glassy Ge–As–Se (31 at.% Ge, 33 at.% As and 36 at.% Se) by ML-r²SCAN (remark: a learned potential made the glass) -> static dielectric constant 15
glassy Si$_{0.67}$Li$_{0.27}$Zr$_{0.06}$O$_x$ by ML-r²SCAN (remark: a learned potential made the glass) -> static dielectric constant 5.7
glassy Ge–As–Te–Se (28 at.% Ge, 20 at.% As, 29 at.% Te and 23 at.% Se) by ML-r²SCAN (remark: a learned potential made the glass) -> static dielectric constant 17
glassy TiSiO$_x$ (Ti:Si = 67:33) by ML-r²SCAN (remark: a learned potential made the glass) -> static dielectric constant 14
glassy lutetium aluminum oxide (Al/(Lu+Al) = 0.13) by ML-r²SCAN (remark: a learned potential made the glass) -> static dielectric constant 15
glassy bismuth lanthanum oxide (La/(Bi+La) = 0.11) by ML-r²SCAN (remark: a learned potential made the glass) -> static dielectric constant 24
amorphous Ba57Hf43 oxynitride with 44% N by ML-r²SCAN (remark: a learned potential made the glass) -> static dielectric constant 17
glassy germanium tin oxide (Sn/(Ge+Sn) = 0.1) by ML-r²SCAN (remark: a learned potential made the glass) -> static dielectric constant 6.3
glassy Sn–As–Se (11 at.% Sn, 17 at.% As and 72 at.% Se) by ML-r²SCAN (remark: a learned potential made the glass) -> static dielectric constant 11
glassy SiBAlPO$_x$ (Si:B:Al:P = 77:13:8:2) by ML-r²SCAN (remark: a learned potential made the glass) -> static dielectric constant 3.9
glassy SiZrPO$_x$ (Si:Zr:P = 96:3:1) by ML-r²SCAN (remark: a learned potential made the glass) -> static dielectric constant 3.9
amorphous La52Bi40Fe8 oxide by ML-r²SCAN (remark: a learned potential made the glass) -> static dielectric constant 22
glassy Nb$_{0.47}$Ti$_{0.41}$Ge$_{0.12}$O$_x$ by ML-r²SCAN (remark: a learned potential made the glass) -> static dielectric constant 23
glassy silicon lanthanum zirconium oxynitride (Si$_{0.48}$La$_{0.27}$Zr$_{0.25}$O$_{0.972}$N$_{0.596}$) by ML-r²SCAN (remark: a learned potential made the glass) -> static dielectric constant 17
melt-quenched amorphous lutetium-carbon (80 at.% Lu and 20 at.% C, mass density 2.482 g cm⁻³) by ML-r²SCAN (remark: a learned potential made the glass) -> static dielectric constant 16
amorphous Si71B19Nb7Ge3 oxynitride with 7% N by ML-r²SCAN (remark: a learned potential made the glass) -> static dielectric constant 4.5
glassy Si$_{0.68}$Y$_{0.15}$P$_{0.14}$Zr$_{0.03}$O$_x$ by ML-r²SCAN (remark: a learned potential made the glass) -> static dielectric constant 5.6
glassy Y$_{0.43}$Si$_{0.42}$La$_{0.15}$O$_x$ by ML-r²SCAN (remark: a learned potential made the glass) -> static dielectric constant 13
glassy tin magnesium oxynitride (Sn$_{0.67}$Mg$_{0.33}$O$_{0.835}$N$_{0.557}$) by ML-r²SCAN (remark: a learned potential made the glass) -> static dielectric constant 17
glassy silicon aluminum tungsten zirconium oxynitride (Si$_{0.48}$Al$_{0.24}$W$_{0.16}$Zr$_{0.12}$O$_{0.816}$N$_{0.816}$) by ML-r²SCAN (remark: a learned potential made the glass) -> static dielectric constant 11
glassy Sn$_{0.55}$Ga$_{0.3}$Si$_{0.09}$Zn$_{0.06}$O$_x$ by ML-r²SCAN (remark: a learned potential made the glass) -> static dielectric constant 13
amorphous Sn43Ga38Si19 oxide by ML-r²SCAN (remark: a learned potential made the glass) -> static dielectric constant 11
glassy hafnium silicon oxynitride (Hf$_{0.96}$Si$_{0.04}$O$_{1.172}$N$_{0.552}$) by ML-r²SCAN (remark: a learned potential made the glass) -> static dielectric constant 22
amorphous Se26Ga19Te55 by ML-r²SCAN (remark: a learned potential made the glass) -> static dielectric constant 24
amorphous B35H44N21 at 1.638 g/cm³ by ML-r²SCAN (remark: a learned potential made the glass) -> static dielectric constant 4.8
amorphous Hf64Zr21Bi12Si3 oxynitride with 90% N by ML-r²SCAN (remark: a learned potential made the glass) -> static dielectric constant 27
glassy hafnium lanthanum oxynitride (Hf$_{0.82}$La$_{0.18}$O$_{1.228}$N$_{0.454}$) by ML-r²SCAN (remark: a learned potential made the glass) -> static dielectric constant 23
glassy Ca–As–Te (5 at.% Ca, 7 at.% As and 88 at.% Te) by ML-r²SCAN (remark: a learned potential made the glass) -> static dielectric constant 36
glassy SiBZnO$_x$ (Si:B:Zn = 91:7:2) by ML-r²SCAN (remark: a learned potential made the glass) -> static dielectric constant 3.8
glassy La$_{0.37}$Bi$_{0.34}$Ti$_{0.2}$Si$_{0.09}$O$_x$ by ML-r²SCAN (remark: a learned potential made the glass) -> static dielectric constant 23
glassy Bi$_{0.45}$La$_{0.3}$Pb$_{0.25}$O$_x$ by ML-r²SCAN (remark: a learned potential made the glass) -> static dielectric constant 21
glassy zirconium silicon oxynitride (Zr$_{0.51}$Si$_{0.49}$O$_{0.8}$N$_{0.8}$) by ML-r²SCAN (remark: a learned potential made the glass) -> static dielectric constant 17